A fitted model's guesses for materials that may not exist

With ML-r2SCAN+rVV10, we obtain for Cd4(OH)S3Cl [P2_1/m, #11] a formation energy of -0.96 eV atom⁻¹.
Calculations on La3Al10B3C12 [P4] with ML-r2SCAN meta-GGA yield a formation energy of -0.28 eV atom⁻¹.
With ML-r2SCAN meta-GGA, we obtain for La3ErMn6BiP6 [P-3, #147] a formation energy of -1.09 eV atom⁻¹.
With ML-r2SCAN+rVV10, we obtain for FrPrS2 [R-3m] a formation energy of -2.10 eV atom⁻¹.
Calculations on Al8SnPd8Pb7 [P2_1/c, #14] with ML-r2SCAN meta-GGA yield a formation energy of -0.43 eV atom⁻¹.
With ML-r2SCAN meta-GGA, we obtain for Mn2PtAl [P4/mmm] a formation energy of -0.60 eV atom⁻¹.
With ML-r2SCAN meta-GGA, we obtain for HfPd2Ag [P4/mmm] a formation energy of -0.54 eV atom⁻¹.
With ML-r2SCAN+rVV10, we obtain for Pa2Al6Ge3Sb8 [P6_3/mmc, #194] a formation energy of -0.22 eV atom⁻¹.
Calculations on BaGa2Te4 [I-4, #82] with ML-r2SCANh yield a formation energy of -0.94 eV atom⁻¹.
Calculations on Ni6GaSn [P4/mmm, #123] with ML-r2SCAN meta-GGA yield a formation energy of -0.19 eV atom⁻¹.
Calculations on AlSnBi [Pmn2_1, #31] with ML-r2SCAN+rVV10 yield a formation energy of 0.08 eV atom⁻¹.
Calculations on MgTi3Zn6 [P-42_1m, #113] with ML-r2SCAN meta-GGA yield a formation energy of -0.18 eV atom⁻¹.